Throughout this document, values are a machine-learned model's estimates of what the named functional would produce, not calculations or measurements. Some random noise has been added.

We report the estimated r2SCAN energy of segregation (dopant at the optimal interface site minus dopant in the semiconductor) for a single Ag interstitial at the Si(001) face beneath a layer of Hf5Ga3 (relaxed from COD 1523286) (remark: an idealized interface) as -2.9 eV.
With exchange and correlation described by estimated HSE06, the binding energy (neutral pair relative to its separate neutral parts, positive if bound) for monoclinic HfO2 containing F at an interstitial site and interstitial Pd as nearest neighbours is 3.3 eV.
Method: estimated r2SCAN+rVV10; property: relaxed separation energy per unit area; structure: the Pt(111)/delafossite-type PtCoO2(01-12) junction incorporating F at 0.20 monolayer coverage (remark: this method has passed no lab check, and failed one on pairs that react); value: 1.6 J/m².
At the estimated HSE06 level, the defect binding energy (pair and separate parts all uncharged, positive means bound) for a pair of adjacent defects in hexagonal La2O3 comprising one Ti atom in place of a host La atom and Mo on the La sublattice is 0.1 eV.
The estimated r2SCAN value of the work of separation for the Be(0001)/Nb-ended aluminium diboride-type NbB2(0001) stack with F at 13.7 atoms per nm² between the layers (remark: not checked against measurements) is 0.1 J/m2.
The estimated HSE06 number for the association energy (energy released on pairing, with all species neutral) of the 1NN complex of one Ag atom in an interstitial position with N substituting for P in GaP is 0.51 eV.
With exchange and correlation described by estimated HSE06, the defect-pair binding energy (all species neutral, positive for attraction) for a pair of adjacent defects in polar orthorhombic HfO2 comprising the Hf vacancy and Na substituting for Hf is about 0.5 eV.
For a single As atom replacing Ge at the interface of Ge(110) with an overlayer of Hf (remark: an idealized interface), the minimum segregation energy (interface minus semiconductor interior, at the most favourable site) at the estimated r2SCAN level of theory is about -0.98 eV.
The predicted segregation energy (minimum dopant energy over interface sites minus its energy within the semiconductor) for the Bi-on-Si substitution placed at the ScPt3-on-Si(111) interface (remark: an idealized interface), using estimated r2SCAN, is -1.06 eV.
